Within ML-r²SCAN+rVV10, non-crystalline La0.51Ta0.3Hf0.12Mg0.07Ox (remark: a learned potential made the glass) is found to have a density ρ of 7.15 g/cc.

Within ML-r²SCAN+rVV10, non-crystalline Sn0.6Ga0.18Si0.15Ca0.07Ox (remark: a learned potential made the glass) is found to have a density ρ of 5.53 g/cc.

non-crystalline silicon yttrium zirconium oxynitride (Si0.47Y0.29Zr0.24O0.833N0.681) was studied in ML-r²SCAN+rVV10 (remark: a learned potential made the glass), where its density ρ equals 4.30 g/cc.

Within ML-r²SCAN+rVV10, non-crystalline S0.41Ge0.34As0.25 (remark: a learned potential made the glass) is found to have a density ρ of 3.77 g/cc.

non-crystalline lanthanum silicon hafnium oxynitride (La0.61Si0.34Hf0.05O1.171N0.35) was studied in ML-r²SCAN+rVV10 (remark: a learned potential made the glass), where its density ρ equals 5.55 g/cc.

Within ML-r²SCAN+rVV10, amorphous Nb93Hf7 oxide (remark: a learned potential made the glass) is found to have a density ρ of 4.40 g/cc.

Within ML-r²SCAN+rVV10, non-crystalline Ti0.57W0.43Ox (remark: a learned potential made the glass) is found to have a density ρ of 4.89 g/cc.

a-Co0.62B0.3C0.08 was studied in ML-r2SCAN (remark: a learned potential made the glass), where its density ρ equals 7.80 g/cc.